Machine-learning estimates for known or invented materials:

Within ML-r2SCAN+rVV10, CsSnO3 (P-1) is found to have an estimated volume deformation potential of the minimum direct band gap of -1.34 eV.
SbMgF<sub>6</sub> (R-3, No. 148) was studied in ML-r²SCAN, where its estimated volume deformation potential of the minimum direct band gap equals -0.28 eV.
Sr2YNbO6 (Pn-3) was studied in ML-r²SCAN, where its estimated volume deformation potential of the minimum direct band gap equals -2.79 eV.
Within ML-r²SCAN, SrIrSbO<sub>6</sub> (P312, No. 149) is found to have an estimated volume deformation potential of the minimum direct band gap of 0.10 eV.
Within ML-r2SCAN+rVV10, Rb2MgAt4 (Cm) is found to have an estimated volume deformation potential of the minimum direct band gap of -1.06 eV.
Na<sub>5</sub>SrBe<sub>2</sub>BS<sub>7</sub> (Pmc2<sub>1</sub>, No. 26) was studied in ML-r²SCAN, where its estimated volume deformation potential of the minimum direct band gap equals 0.73 eV.
Ba<sub>6</sub>Mg<sub>5</sub>Cd<sub>9</sub>O<sub>20</sub> (Pmn2<sub>1</sub>, No. 31) was studied in ML-r²SCAN, where its estimated volume deformation potential of the minimum direct band gap equals -1.32 eV.
NaGdHfO4 (P4/nmm) was studied in ML-r²SCAN, where its estimated volume deformation potential of the minimum direct band gap equals -3.03 eV.
C<sub>12</sub>H<sub>17</sub>NS (P2<sub>1</sub>, No. 4) was studied in ML-r2SCAN+rVV10, where its estimated volume deformation potential of the minimum direct band gap equals 0.77 eV.
Within ML-r²SCAN, Dy3Mo2W5Cl3O24 (P1) (remark: 4f levels left out) is found to have an estimated volume deformation potential of the minimum direct band gap of 0.09 eV.
K<sub>3</sub>Tl<sub>3</sub>In<sub>2</sub>P<sub>3</sub>Se<sub>2</sub>S<sub>10</sub> (C2/m, No. 12) was studied in ML-r2SCAN+rVV10, where its estimated volume deformation potential of the minimum direct band gap equals 1.15 eV.
Within ML-r²SCAN, Ca<sub>2</sub>Mg<sub>4</sub>Ge<sub>4</sub>SeS<sub>13</sub> (P-1, No. 2) is found to have an estimated volume deformation potential of the minimum direct band gap of -0.57 eV.
AgAl<sub>5</sub>Te<sub>8</sub> (C2, No. 5) was studied in ML-r2SCAN+rVV10, where its estimated volume deformation potential of the minimum direct band gap equals -0.28 eV.
Zn<sub>2</sub>SiS<sub>2</sub> (P3m1, No. 156) was studied in ML-r²SCAN, where its estimated volume deformation potential of the minimum direct band gap equals -1.14 eV.
Within ML-r²SCAN, KNaMg2V2O8 (Pnma) is found to have an estimated volume deformation potential of the minimum direct band gap of -0.56 eV.
BaBi4Se7 (Pc) was studied in ML-r2SCAN+rVV10, where its estimated volume deformation potential of the minimum direct band gap equals 1.06 eV.